Properties predicted by machine learning for known or invented materials (not simulated directly).

When CuSbS₂(100) (Pnma) grown on BaTiO₃(11-20) (R3m) is calculated with ML-r²SCAN+rVV10 (remark: this method failed a lab check), the W_sep is 0.69 J/m².
When NiSb(10-11) (P6₃/mmc) grown on Au(100) (Fm-3m), lattice match 3 is calculated with ML-r²SCAN+rVV10 (remark: this method failed a lab check), the W_sep is 2.32 J/m².
We ran ML-r²SCAN+rVV10 on Fe₃Si(111) (Fm-3m) grown on BaAl₂O₄(0001) (P6₃22) (remark: this method failed a lab check) and found that its W_sep is 2.17 J/m².
When Sb₂Te(0001) (P-3m1) grown on K₂O(110) (Fm-3m), lattice match 3 is calculated with ML-r²SCAN+rVV10 (remark: this method failed a lab check), the W_sep is 0.57 J/m².